Machine-learning estimates, not calculations

With surrogate r2SCAN+rVV10, we obtain for tetragonal TiAl₃ (001) grown on tetragonal InGaSb₂ (100) [zincblende (110)] (remark: this method failed a lab check: work of separation) an interface separation energy of 1.85 J/m2. With surrogate r2SCAN+rVV10, we obtain for Fm-3m Cu(111) on P4/mmm FePt(100) an interface separation energy of 3.44 J/m2. Calculations on bcc Ta (110) grown on tetragonal ZnGeAs₂ (100) with surrogate r2SCAN+rVV10 (remark: this method failed a lab check: work of separation) yield an interface separation energy of 3.06 J/m2. Calculations on monoclinic tungsten trioxide-type WO₃ (010) with an Ir (111) overlayer with surrogate r2SCAN+rVV10 (remark: this method failed a lab check: a work of adhesion's change between two substrates) yield a work of interfacial separation per unit area of 0.64 J/m2. With surrogate r2SCAN+rVV10, we obtain for wurtzite-type AlN (112̄0) with an Au (111) overlayer (remark: this method failed its lab check) a work of interfacial separation per unit area of 1.34 J/m2. Calculations on hexagonal ZnO (0001)A grown on trigonal SrZn₂As₂ (0001) with surrogate r2SCAN+rVV10 yield an interface separation energy of 1.57 J/m2. With surrogate r2SCAN+rVV10, we obtain for fcc Pt (100) grown on tetragonal AgGaS₂ (101) (remark: this method failed a lab check: work of separation) an interface separation energy of 2.14 J/m2. With surrogate r2SCAN+rVV10, we obtain for cubic BaZrO₃ (110) grown on rhombohedral BaTiO₃ (112̄0) an interface separation energy of 3 J/m2. With surrogate r2SCAN+rVV10, we obtain for hexagonal Pr (0001) grown on cubic Sc₃InN (110) an interface separation energy of 1.92 J/m2. With surrogate r2SCAN+rVV10, we obtain for hexagonal ScAl₃C₃ (0001) grown on spinel ZnCr₂O₄ (111) an interface separation energy of 2.16 J/m2. Calculations on CsCl-type HoHg (110) grown on C15 YRh₂ (100) with surrogate r2SCAN+rVV10 yield an interface separation energy of 3.05 J/m2. With surrogate r2SCAN+rVV10, we obtain for I4/mmm NbGa3(112) on R-3 MgPdF6(01-12) (remark: this method failed a lab check: work of separation) an interface separation energy of 2.97 J/m2. Calculations on cubic NbC (100) grown on hexagonal Ta₄AlC₃ (0001) with surrogate r2SCAN+rVV10 yield an interface separation energy of 3.89 J/m2. Calculations on β-Mo₂N (100) grown on α-SrUO₄ (011̄2) with surrogate r2SCAN+rVV10 (remark: this method failed a lab check: work of separation) yield an interface separation energy of 1.89 J/m2. With surrogate r2SCAN+rVV10, we obtain for Zr-terminated orthorhombic perovskite-type SrZrO₃ (101) with a Cu (111) overlayer (remark: this method failed a lab check: a work of adhesion's change between two substrates) a work of interfacial separation per unit area of 1.21 J/m2. Calculations on Nb-terminated aluminium diboride-type NbB₂ (0001) with a Nb (110) overlayer with surrogate r2SCAN+rVV10 (remark: this method has passed no lab check, and failed one on pairs that react) yield a work of interfacial separation per unit area of 5.19 J/m2. Calculations on P4/mmm TaRu(101) on R-3c ScBO3(10-14) with surrogate r2SCAN+rVV10 (remark: this method failed a lab check: work of separation) yield an interface separation energy of 1.49 J/m2. With surrogate r2SCAN+rVV10, we obtain for CsCl-type TmTl (110) grown on 1T-PtTe₂ (0001) an interface separation energy of 1.41 J/m2. With surrogate r2SCAN+rVV10, we obtain for tetragonal SrNb₄O₆ (001) grown on 1:2 ordered perovskite Ba₃MgNb₂O₉ (101̄2) (remark: this method failed a lab check: work of separation) an interface separation energy of 1.04 J/m2. With surrogate r2SCAN+rVV10, we obtain for cubic ZrRh₃ (100) grown on tetragonal Ni₃P (110) an interface separation energy of 3.65 J/m2. Calculations on ilmenite-type CaSnO₃ (0001) grown on tetragonal SrCu₂O₂ (100) with surrogate r2SCAN+rVV10 yield an interface separation energy of 1.27 J/m2. Calculations on hexagonal Ru (101̄0) grown on rhombohedral Ni₃C (101̄4) with surrogate r2SCAN+rVV10 yield an interface separation energy of 4.5 J/m2. Calculations on orthorhombic NbB (001) grown on rhombohedral RbNdS₂ (101̄4) with surrogate r2SCAN+rVV10 (remark: this method failed a lab check: work of separation) yield an interface separation energy of 1.08 J/m2. With surrogate r2SCAN+rVV10, we obtain for hexagonal NiAs (101̄1) grown on chalcopyrite CuAlTe₂ (110) (remark: this method failed a lab check: work of separation) an interface separation energy of 1.14 J/m2. With surrogate r2SCAN+rVV10, we obtain for rhombohedral Ni₃C (101̄4) grown on cubic RbGeI₃ (110) (remark: this method failed a lab check: work of separation) an interface separation energy of 1.71 J/m2. Calculations on P42/nmc ZrO2(100) on R-3m Sr3P2O8(0001) with surrogate r2SCAN+rVV10 yield an interface separation energy of 1.04 J/m2. Calculations on fcc Cu (111) grown on orthorhombic PdGe (101) with surrogate r2SCAN+rVV10 yield an interface separation energy of 2.76 J/m2. Calculations on Al(001) on Zr-ended CaZrO3(010) (orthorhombic perovskite structure) with surrogate r2SCAN+rVV10 (remark: this method failed a lab check: a work of adhesion's change between two substrates) yield a work of interfacial separation per unit area of 1.36 J/m2. Calculations on tetragonal VNi₃ (101) grown on bcc Mo (110) with surrogate r2SCAN+rVV10 yield an interface separation energy of 5.24 J/m2. With surrogate r2SCAN+rVV10, we obtain for tetragonal ZrSiS (001) grown on cubic TiC (100) an interface separation energy of 0.48 J/m2. With surrogate r2SCAN+rVV10, we obtain for hexagonal Ta₂AlC (0001) grown on orthorhombic MgSiN₂ (010) (remark: this method failed a lab check: work of separation) an interface separation energy of 2.97 J/m2. Calculations on I4/mmm In(110) on F-43m CuCl(100) with surrogate r2SCAN+rVV10 (remark: this method failed a lab check: work of separation) yield an interface separation energy of 0.73 J/m2.